Estimates, from a fitted model

# ML-estimated θ_D [kelvins]; ML-estimated thermal conductivity k [W/(m K)]
BaFe₁₀Cu₂Sn₆ = 290, 5.9
La3Ni2B2N2.755O0.145 = 320, 15.0
Nd₀.₀₅La₀.₉₅AlGe = 400, 2.27
AgMo₂C = 370, 25.7
SrTe₂Fe₂O = 210, 1.71
Mg₃MnS₄ = 450, 3.63
YO3 (Cmcm) = 450, 3.65
Hg3Ge2S6 = 170, 0.86
Ag₀.₉₈Pd₀.₀₂ = 230, 389
Mn₂.₁₅Ir₅B₁.₈Si₀.₂ (#127) = 300, 9.9
CoOBr = 220, 5.8
La₁₁Cu₉Ru₄ (#65) = 170, 4.14
ReSb₄IO₄ = 190, 1.57
Ba₃Pt₃In₉RhPb = 200, 17.1
Re₀.₃Nb₀.₇ = 350, 77
Co₂Sb₂Sr = 220, 11.3